{"compound": "RbLaSiS4", "space_group": "P21/m", "system": "neutral S vacancy, S-rich", "method": "ML-r2SCAN+rVV10", "E_f [eV]": 2.89}
{"compound": "C₂TaW₂", "space_group": "R3̄m", "system": "neutral point defect V_W, in the tungsten-rich limit", "method": "ML-DFT-r2SCAN", "E_f [eV]": 1.52}
{"compound": "CaHoPd", "space_group": "Pnma", "system": "neutral point defect V_Ca, in the calcium-rich limit", "method": "ML-DFT-r2SCAN", "E_f [eV]": 1.69}
{"compound": "BaCoO₂", "space_group": "R3̄m", "system": "neutral point defect V_Co, in the cobalt-rich limit", "method": "ML-DFT-r2SCAN", "E_f [eV]": 1.87}
{"compound": "BiNNiSr₂", "space_group": "P4/mmm", "system": "neutral point defect V_N, in the nitrogen-rich limit", "method": "ML-DFT-r2SCAN", "E_f [eV]": 2.75}
{"compound": "CrB3Ru2O9", "space_group": "R-3", "system": "neutral O vacancy, O-rich", "method": "ML-DFT-r2SCAN", "E_f [eV]": 5.37}
{"compound": "BaSi2TeO8", "space_group": "C2/m", "system": "neutral O vacancy, O-rich", "method": "ML-DFT-r2SCAN", "E_f [eV]": 2.48}
{"compound": "KCN₄HO₅", "space_group": "Cc", "system": "neutral point defect V_K, in the potassium-rich limit", "method": "ML-DFT-r2SCAN", "E_f [eV]": 5.67}
{"compound": "Li₃Se₂Tl", "space_group": "C2/m", "system": "neutral point defect V_Li, in the lithium-rich limit", "method": "ML-DFT-r2SCAN", "E_f [eV]": 2.52}
{"compound": "BiFe3O6", "space_group": "Pc", "system": "neutral O vacancy, O-rich", "method": "ML-r2SCAN+U", "E_f [eV]": 3.28}
{"compound": "Pt3GaBi2", "space_group": "P63/mmc", "system": "neutral Pt vacancy, Pt-rich", "method": "ML-r2SCAN+rVV10", "E_f [eV]": 0.85}
{"compound": "Bi₂GeO₅", "space_group": "C2/c", "system": "neutral point defect V_O, in the oxygen-rich limit", "method": "ML-DFT-r2SCAN", "E_f [eV]": 2.98}